# Properties predicted by machine learning for materials that may not exist (not simulated directly)

Within ML-r2SCAN+rVV10, Y2TeS6 (C2/m) is found to have an E of 44 GPa.

Sn3Ir2RhLa3 (P-62m) was studied in ML-r²SCAN, where its E equals 108 GPa.

Within ML-r2SCAN+rVV10, Sr2UO5 (P21/c) is found to have an E of 103 GPa.

Within ML-r²SCAN, Ba2GaCl8 (P-1) is found to have an E of 19 GPa.